* CrRu3Ir12 (P4/mmm): ML-r2SCAN lowest plasma frequency ω_p 6.5 eV
* Mn4Fe3Ni2As3 (#166): ML-r2SCAN lowest plasma frequency ω_p 2.4 eV